Surrogate-model predictions for materials that may not exist.

Task: estimate the ML-r²SCAN shifted to the HSE06 gap result for Mg1 P14 Sr1 [Pnma, No. 62].
Answer: birefringence Δn at long wavelengths 0.186

Q: What does ML-r²SCAN shifted to the HSE06 gap give for NaSrInF6 [P-31c]?
A: The birefringence Δn at long wavelengths is 0.0078.

Q: What does ML-r²SCAN shifted to the HSE06 gap give for Ge3 I4 O24 Si1 Tl4 [P1̄, No. 2]?
A: The birefringence Δn at long wavelengths is 0.048.

Q: What does ML-r²SCAN+rVV10 shifted to the HSE06 gap give for C10H6ClNO [C2/c]?
A: The birefringence Δn at long wavelengths is 0.51.